Surrogate-model predictions

| Formula | Functional | Remark | Ideal work of separation [J/m2] |
|---|---|---|---|
| Ni3Si(110)/BaPd(010) stack | ML-estimated r²SCAN+rVV10 | - | 2.07 |
| t-HfO2(101)/MnTe(0001) stack | ML-estimated r²SCAN+rVV10 | - | 0.36 |
| Co2MnSi(111)/trigonal Pr2O3(01-11) stack | ML-estimated r²SCAN+rVV10 | this method failed a lab check: work of separation | 2.04 |
| TaB2(0001)/ZnGa2O4(111) stack | ML-estimated r²SCAN+rVV10 | this method failed a lab check: work of separation | 3.73 |
| I4/mmm Pa(110) on F-43m ZnTe(111)B | ML-estimated r²SCAN+rVV10 | this method failed a lab check: work of separation | 1.92 |
| Co3O4(100)/LiCl(100) stack | ML-estimated r²SCAN+rVV10 | - | 0.83 |
| YbIn(110)/Zr3AlN(001) stack | ML-estimated r²SCAN+rVV10 | - | 2.24 |
| CsHgF3(110)/Rb2Se(110) stack | ML-estimated r²SCAN+rVV10 | - | 0.82 |
| CsO(010)/hexagonal CdS(0001)A stack | ML-estimated r²SCAN+rVV10 | - | 0.67 |
| CuAu(101)/FeB-structured TiB(210) stack | ML-estimated r²SCAN+rVV10 | this method has passed no lab check, and failed one on pairs that react | 3.32 |
| LuIr2(100)/SrN2O6(100) stack | ML-estimated r²SCAN+rVV10 | this method failed a lab check: work of separation | 2.24 |
| KPrS2(10-14)/BaBiO3(111) stack | ML-estimated r²SCAN+rVV10 | - | 1.05 |